Surrogate-model predictions

{"compound": "MnPd(101) [P4/mmm] grown on LiF(100) [Fm-3m]", "method": "ML-r2SCAN+rVV10", "remark": "this method failed a lab check: work of separation", "work of separation [J/m²]": 0.52}
{"compound": "Pm-3n Mo3Ga(110) on P63/mmc Mg(0001)", "method": "ML-r2SCAN+rVV10", "work of separation [J/m²]": 2.71}
{"compound": "Ta₅Ge₃(110) [I4/mcm] grown on Pt(111) [Fm-3m]", "method": "ML-r2SCAN+rVV10", "work of separation [J/m²]": 5.22}
{"compound": "MoP(10-10) [P-6m2] grown on ThP(100) [Fm-3m]", "method": "ML-r2SCAN+rVV10", "work of separation [J/m²]": 1.88}
{"compound": "P63/mmc Tl(10-10) on P63/mmc Hf(10-10)", "method": "ML-r2SCAN+rVV10", "work of separation [J/m²]": 2.14}
{"compound": "P4/mmm NbRu(101) on C2/m TaTe2(20-1)", "method": "ML-r2SCAN+rVV10", "work of separation [J/m²]": 1.74}
{"compound": "P6/mmm LaGa2(10-11) on Im-3m Li(110)", "method": "ML-r2SCAN+rVV10", "work of separation [J/m²]": 1.5}
{"compound": "Fe(110) on MoC(10−10) (tungsten carbide structure)", "method": "ML-r2SCAN+rVV10", "remark": "this method has passed no lab check, and failed one on pairs that react", "work of separation [J/m²]": 5.58}
{"compound": "MoB(110) covered by Al(001)", "method": "ML-r2SCAN+rVV10", "remark": "this method has passed no lab check, and failed one on pairs that react", "work of separation [J/m²]": 3.05}
{"compound": "Sr₂PdO₃(101) [Immm] grown on GeSe(100) [Pnma]", "method": "ML-r2SCAN+rVV10", "work of separation [J/m²]": 0.83}
{"compound": "Bi₃Se₄(0001) [R-3m] grown on ScSe(100) [Fm-3m]", "method": "ML-r2SCAN+rVV10", "work of separation [J/m²]": 0.89}
{"compound": "AgTaF₆(001) [P4₂/mcm] grown on SrSe(100) [Fm-3m]", "method": "ML-r2SCAN+rVV10", "work of separation [J/m²]": 0.87}
{"compound": "Pnma IrSi(011) on Fm-3m Th(100)", "method": "ML-r2SCAN+rVV10", "work of separation [J/m²]": 3.66}
{"compound": "In(110) [I4/mmm] grown on YNiSb(110) [F-43m]", "method": "ML-r2SCAN+rVV10", "remark": "this method failed a lab check: work of separation", "work of separation [J/m²]": 1.53}
{"compound": "Pm-3m ThRh3(110) on P63/m Nb3S4(10-10)", "method": "ML-r2SCAN+rVV10", "work of separation [J/m²]": 2.7}
{"compound": "P63mc CuI(10-10) on I41/amd LuVO4(100)", "method": "ML-r2SCAN+rVV10", "work of separation [J/m²]": 0.24}